Properties predicted by machine learning for known or invented materials.

Calculations on TbY8FeSbPt2 in P-3m1 with ML-DFT (r2SCAN) yield a ρ0 × λ of 33.8 ×10⁻¹⁶ Ω m². Calculations on AgZnAl4 in C2/m with ML-DFT (r2SCAN) yield a ρ0 × λ of 7.8 ×10⁻¹⁶ Ω m². With ML-DFT (r2SCAN), we obtain for CaMnGe in I4/mmm a ρ0 × λ of 229 ×10⁻¹⁶ Ω m². Calculations on Sr8Cu2Au in C2/m with ML-DFT (r2SCAN) yield a ρ0 × λ of 34.3 ×10⁻¹⁶ Ω m². With ML-DFT (r2SCAN), we obtain for ordered ScP0.5As0.5 in R3m a ρ0 × λ of 56.8 ×10⁻¹⁶ Ω m². With ML-DFT (r2SCAN), we obtain for Hf3Ga4Cu2N2O in Cmcm a ρ0 × λ of 24.6 ×10⁻¹⁶ Ω m². With ML-r²SCAN+rVV10, we obtain for CsCu4Br7 in Immm a ρ0 × λ of 46.9 ×10⁻¹⁶ Ω m². With ML-r²SCAN+rVV10, we obtain for HfNiSb in F-43m a ρ0 × λ of 12.7 ×10⁻¹⁶ Ω m². With ML-DFT (r2SCAN), we obtain for ScTi2Al3 in Cmmm a ρ0 × λ of 19.1 ×10⁻¹⁶ Ω m². Calculations on Cu2AgAu6 in C2/m with ML-DFT (r2SCAN) yield a ρ0 × λ of 10.1 ×10⁻¹⁶ Ω m². Calculations on La6MgSn2 in P-62m with ML-DFT (r2SCAN) yield a ρ0 × λ of 40.9 ×10⁻¹⁶ Ω m². With ML-DFT (r2SCAN), we obtain for Ti3Pd2Ge3 in P-62m a ρ0 × λ of 22.0 ×10⁻¹⁶ Ω m².